Approximate values from a learned model for possibly hypothetical materials:

ML-GGA-PBEsol predicts that hexagonal Ta$_{5}$Sn$_{3}$ (P6$_{3}$/mcm) has an estimated band gap of 0.0 eV.
ML-r²SCAN predicts that amorphous Ti–Ta–Ga–O (18.7 at.% Ti, 8.5 at.% Ta, 5.6 at.% Ga and 67.2 at.% O) (remark: a learned potential made the glass) has a formation energy of -2.7 eV/atom.
ML-r²SCAN predicts that orthorhombic Fe$_{5}$Zr(511) (Cmmm) has a surface energy of 2.3 J/m².
ML-r²SCAN predicts that monoclinic TaAg$_{3}$Pd$_{5}$Pt (C2/m) has a plasma frequency of 3.7 eV.
ML-r²SCAN predicts that BaSr3C8S8N8 (I4mm) has a shear modulus of 13 GPa.
ML-r2SCAN+rVV10 with HSE06 band edges gives P4/mbm Hf3Si2(111) on P-1 HfZrO4(001) [baddeleyite (001)] (remark: this method failed a lab check) an electron barrier of 1.0 eV.
ML-r2SCAN+rVV10 gives BaO-terminated barium zirconate (001) (cubic perovskite structure) with a ruthenium aluminide (110) overlayer (remark: this method failed a lab check) a work of separation of 0.9 J/m².
an ML model of a learned potential predicts that amorphous GaGeTeS (atomic ratio Ga:Ge:Te:S = 4:8:42:46) has a density of 4.2 g/cm³.